RbScSiO4(100) (Pnma, no. 62) was studied in ML-r²SCAN, where its specific surface energy equals 0.80 J/m^2. Within ML-PBEsol, the (210) surface of Co2Si2Ir2Pd (Pm-3m) is found to have a specific surface energy of 2.24 J/m^2. Within ML-r²SCAN, a (011)-oriented surface of SrLa3Ni2N4 (strontium lanthanum nickel nitride) (Amm2, no. 38) is found to have a specific surface energy of 1.00 J/m^2. Within ML-r2SCAN+rVV10, Mg2Sn2As3N(10-1) (C2, no. 5) is found to have a specific surface energy of 0.93 J/m^2. A (001)-oriented surface of CsYTi2O6 (cesium yttrium titanium oxide) (P4/mmm, no. 123) was studied in ML-r²SCAN, where its specific surface energy equals 0.31 J/m^2. The (310) surface of GdLaCl (Pm) was studied in ML-r2SCAN+rVV10, where its specific surface energy equals 0.80 J/m^2. A (01-1)-oriented surface of NiPtF6 (nickel platinum fluoride) (P-1, no. 2) was studied in ML-r²SCAN, where its specific surface energy equals 0.56 J/m^2. A (110)-oriented surface of MgNi4Bi intermetallic (F-43m, no. 216) was studied in ML-r²SCAN, where its specific surface energy equals 1.27 J/m^2.